Approximate values: calculated results with some random noise added.

The table lists the approximate r²SCAN with HSE06 band edges hole injection barrier for crystalline TiN on amorphous HfSiO4, interfacial oxygen 4.5 nm⁻² (remark: a learned potential made the glass; doubtful) as 3.08 eV.
Next is a ZrNi/Si(111) Schottky junction (remark: this method failed its lab check), where approximate r²SCAN with HSE06 band edges puts the hole injection barrier at about 1.1 eV.
As for the P213 RhSi(100)/I23 Bi12SiO20(100) interface (remark: this method failed a lab check: a barrier's change between two metals on one substrate), the hole injection barrier with approximate r²SCAN+rVV10 with HSE06 band edges comes out at about 3.15 eV.
Turning to a Ti5Ge3/AlN(000-1) Schottky junction (remark: this method failed its lab check), the approximate r²SCAN with HSE06 band edges hole injection barrier amounts to about 3.1 eV.
For crystalline Ti3YN4 on amorphous HfO2 with 4.5 O/nm² between them (remark: a learned potential made the glass; doubtful), we find the approximate r²SCAN with HSE06 band edges hole injection barrier to be about 3.3 eV.
As for a Nb3Pb/SiGe(110) Schottky junction (remark: this method failed its lab check), the hole injection barrier with approximate r²SCAN with HSE06 band edges comes out at about 0.40 eV.
Note on the Fm-3m Pt(111)/Cc Cu2SiS3(010) interface (remark: this method failed a lab check: a barrier's change between two metals on one substrate): hole injection barrier with approximate r²SCAN+rVV10 with HSE06 band edges is 1.27 eV.
Next is the C2/m Ni3Sn4(001)/Pm-3m Mg3NF3(100) interface (remark: this method failed a lab check: a barrier's change between two metals on one substrate), where approximate r²SCAN+rVV10 with HSE06 band edges puts the hole injection barrier at 3.0 eV.
